{"compound": "P63/mmc Ti2AlN(0001) on Im-3 IrAs3(100)", "method": "ML-r2SCAN+rVV10 with HSE06 band edges", "remark": "this method failed a lab check", "electron barrier [eV]": 1.11}
{"compound": "silver aluminate (101̄1)", "space_group": "P6₃/mmc", "system": "from the bulk band edges", "method": "ML-HSE", "ionization energy [eV]": 5.20}
{"compound": "europium tantalum oxide EuTa₂O₆", "space_group": "Pmma", "method": "ML-HSE", "predicted band gap [eV]": 1.07}
{"compound": "Mn₂Ru₂NiRhSn₂", "space_group": "P4̄m2", "system": "neutral Ru monovacancy, ruthenium-rich environment", "method": "ML-r²SCAN", "formation energy [eV]": 0.30}
{"compound": "La-Co-Pt compound La₂CoPt", "space_group": "P2₁/m", "method": "ML-r²SCAN", "formation energy [eV per atom]": -0.57}
{"compound": "Ag₂Mn₂GeS₆", "space_group": "C2/m", "system": "S monovacancy, in the growth limit that most favours this defect", "method": "ML-r2SCAN with HSE06 band edges", "remark": "further charges may be stable", "formation energy with Fermi level in mid gap [eV]": 1.15}
{"compound": "Ni-Cu-Ga compound Ni₂CuGa", "space_group": "Fm3̄m", "system": "neutral Cu monovacancy, copper-rich environment", "method": "ML-r²SCAN", "formation energy [eV]": 0.92}
{"compound": "SiO₂–Li₂O–Ta₂O₅ glass (57.1 mol% SiO₂, 22.9 mol% Li₂O, 20 mol% Ta₂O₅)", "method": "ML-r2SCAN with HSE06's shift", "remark": "a learned potential made the glass; this method failed a lab check", "predicted Tauc gap [eV]": 5.17}